Estimated by a model fitted to DFT

ML-r2SCAN+rVV10 predicts that cubic PbTe(100) on top of rock-salt LiF(100) has a work of separation of 0.26 J/m².
ML-r2SCAN+rVV10 predicts that P6/mmm NbAu2(10-10) on P3121 Se(10-10) (remark: this method failed a lab check: work of separation) has a work of separation of 3.08 J/m².
ML-r2SCAN+rVV10 predicts that D0a TaNi3(010) on top of cubic Ca3SnO(100) (remark: this method failed a lab check: work of separation) has a work of separation of 1.69 J/m².
ML-r2SCAN+rVV10 predicts that Rh(001) on top of Ti-terminated CaTiO3(010) (remark: this method failed a lab check: a work of adhesion's change between two substrates) has a work of separation of 1.92 J/m².
ML-r2SCAN+rVV10 predicts that P-4m2 AlInAs2(100) [zincblende (110)] on Fm-3m CsF(100) has a work of separation of 0.26 J/m².
ML-r2SCAN+rVV10 predicts that cubic LaNi2(110) on top of δ-Ni2Si(001) has a work of separation of 3.89 J/m².
ML-r2SCAN+rVV10 predicts that trigonal PtSe2(0001) on top of ilmenite-type CaSnO3(0001) (remark: this method failed a lab check: work of separation) has a work of separation of 0.43 J/m².
ML-r2SCAN+rVV10 gives vacancy-ordered double perovskite Cs2ZrCl6(111) on top of hexagonal CaAgAs(10-10) a work of separation of 0.44 J/m².
ML-r2SCAN+rVV10 gives orthorhombic ScGe2(010) on top of B2 VTc(110) a work of separation of 4.07 J/m².
ML-r2SCAN+rVV10 gives cubic PtAl(100) on top of tetragonal TiAl3(001) a work of separation of 3.06 J/m².
ML-r2SCAN+rVV10 gives Ag(001) on top of MgB-terminated MgB2(10−14) (remark: this method has passed no lab check, and failed one on pairs that react) a work of separation of 1.99 J/m².
ML-r2SCAN+rVV10 gives Cmc21 K2S3(100) on I4/mmm La2O2Te(101) a work of separation of 0.44 J/m².
ML-r2SCAN+rVV10 gives cubic Na2S(110) on top of cubic GaP(110) a work of separation of 0.6 J/m².
ML-r2SCAN+rVV10 gives zinc-blende AlSb(110) on top of orthorhombic CaCl2(100) a work of separation of 0.78 J/m².
ML-r2SCAN+rVV10 gives tetragonal PaAs2(001) on top of cubic KNiF3(100) (remark: this method failed a lab check: work of separation) a work of separation of 0.94 J/m².
ML-r2SCAN+rVV10 gives Mg(0001) on top of MoO3(100) (remark: this method failed a lab check: a work of adhesion's change between two substrates) a work of separation of 3.06 J/m².